# Predictions of a model fitted to DFT for materials that may not exist

| crystal | symmetry | theory | slope of ln(magnetic moment) vs. ln(volume) |
|---|---|---|---|
| Rh2RuPd | P4/mmm, no. 123 | ML-r2SCAN | 8.16 |
| HgAg3FeIn4Zr7 | P4/mbm, no. 127 | ML-r2SCAN | 1.89 |
| CeHfBO5 | P31 | ML-r²SCAN+U | 0.08 |
| Fe2CoO6 | C2/m, no. 12 | ML-r²SCAN+U+rVV10 | 0.11 |